compound & symmetry & case & method & remark & (0/-) CTL above the VBM [eV] \\
\hline
trigonal GaCu2Ag6B3Sb4Te16 & P3m1 & Nb_Sb & ML-r2SCAN+rVV10 with HSE06 band edges & further charges may be stable & 0.57 \\
InGaP2 & P-4m2 & P on In's site & ML-r2SCAN with HSE06 band edges & further charges may be stable & 1.68 \\
Mg2Zn2Si5SbN9 & I-4 & Ni on Zn's site & ML-r2SCAN with HSE06 band edges & further charges may be stable & 1.74 \\
tetragonal magnesium indium aluminum sulfide (Mg2InAlS4) & I-42m & Hf_S & ML-r2SCAN with HSE06 band edges & further charges may be stable & 1.69 \\
rhombohedral calcium gallium arsenide (CaGa2As2) & R-3m & C_As & ML-r2SCAN with HSE06 band edges & further charges may be stable & 0.00 \\
orthorhombic Sn2Ge2As4S7O7 & Pba2 & Va_As & ML-DD-RSH-CAM & further charges may be stable & 1.96 \\
wurtz-stannite Cu2MgSiS4 & - & Mn_Si & ML-r2SCAN with HSE06 band edges & further charges may be stable & 1.01 \\
YOF & P4/nmm & Mg on Y's site & ML-r2SCAN with HSE06 band edges & further charges may be stable & 1.33 \\
orthorhombic Sn2GeO4 & Pbam & Va_Ge & ML-r2SCAN+rVV10 with HSE06 band edges & further charges may be stable & 0.36 \\
MgSb2O4 & P42/mbc & N on O's site & ML-HSE06 & further charges may be stable & 1.22 \\
tetragonal CaGa2SiAs4 & I4mm & Ca_Ga & ML-HSE06 & further charges may be stable & 0.03 \\
hexagonal AcOF & P-62c & Ti_Ac & ML-HSE06 & further charges may be stable & 4.74 \\
triclinic K8ThMo6Se16O8 & P-1 & Sm_Th & ML-HSE06 & further charges may be stable; 4f levels left out & 0.42 \\
In7BAs8S32 & P-4 & B on S's site & ML-r2SCAN+rVV10 with HSE06 band edges & further charges may be stable & 1.75 \\
Bi2S3 & Cc & C on Bi's site & ML-r2SCAN with HSE06 band edges & further charges may be stable & 0.83 \\
Cu2ZrTeS2 & C2/m & Zr vacancy & ML-DD-RSH-CAM & further charges may be stable & 0.12 \\
C13H18O2 & P-1 & O vacancy & ML-r2SCAN with HSE06 band edges & further charges may be stable & 4.34 \\
trigonal barium cadmium oxide (BaCdO2) & P3_221 & N_O & ML-HSE06 & further charges may be stable & 1.96 \\
orthorhombic barium antimonide (Ba5Sb4) & Cmce & Cd_Sb & ML-DD-RSH-CAM & further charges may be stable & 0.49 \\
RbCdCl3 & P63/mmc & O on Cl's site & ML-r2SCAN+rVV10 with HSE06 band edges & further charges may be stable & 2.30 \\
triclinic LiCuSi2B12 & P-1 & Pr_Li & ML-DD-RSH-CAM & further charges may be stable; 4f levels left out & 2.24 \\
RbBSe3 & P21/c & N on Se's site & ML-HSE06 & further charges may be stable & 0.86 \\
tetragonal barium lanthanum platinum oxide (BaLa2PtO5) & P4/mbm & N_O & ML-r2SCAN with HSE06 band edges & further charges may be stable & 1.47 \\
triclinic BaSb2F12 & P-1 & Si_Sb & ML-HSE06 & further charges may be stable & 2.74 \\